Output of a DFT surrogate for possibly hypothetical materials (not first-principles results):

an ML model of a dielectric-dependent hybrid with spin–orbit coupling run on KNbO3/BiAl0.25Sc0.75O3 on SrTiO3(001) (remark: this method failed a lab check) finished: conduction band discontinuity ΔEc (positive if higher in BiAl0.25Sc0.75O3) = 1.4 eV
ML-DFT (r2SCAN) run on LaMgCr2SnW4 in I4/mmm, tetragonal finished: electrical resistivity at 300 K = 56 μΩ·cm
ML-DFT (r2SCAN) run on Mg3ScN3 (magnesium scandium nitride) in R-3, rhombohedral finished: predicted VBM–CBM gap = 2.4 eV
ML-DFT (r2SCAN) run on Na3Cd2SbO6 in Fddd finished: G-modulus = 53 GPa
ML-DFT (r2SCAN) run on HfTi2ZrN4 (hafnium titanium zirconium nitride) in Cmcm, orthorhombic finished: predicted VBM–CBM gap = 0.0 eV
ML-r²SCAN+rVV10 with HSE06 band edges run on fcc copper (100)/orthorhombic disilicon dinitride oxide (010) stack (remark: this method failed a lab check) finished: n-SBH = 4.2 eV
ML-DFT (r2SCAN) run on Y2Pt4Zn3 intermetallic in Cmce, orthorhombic, (001) surface finished: workfunction = 4.0 eV
ML-r²SCAN with HSE06 band edges run on ZnAl2O4 in P42/mbc, V on Al's site (remark: further charges may be stable) finished: acceptor ionization energy (0/1-) = 4.9 eV
ML-DFT (r2SCAN) run on Hf6ZnIn2 intermetallic in P-62m, hexagonal (remark: without LO-TO splitting) finished: highest Γ-point phonon frequency = 206 1/cm
ML-r²SCAN+D3 run on Ga90Ge10 glass (remark: a learned potential made the glass) finished: formation energy per atom = -0.6 eV per atom
ML-DFT (r2SCAN) run on SiO2-TiO2 glass (molar ratio 74:26) (remark: a learned potential made the glass) finished: total dielectric constant (electronic + ionic) = 5.7
ML-DFT (r2SCAN) run on Ti3Ir on CdS(000-1) finished: interface energy = -1.0 J/m²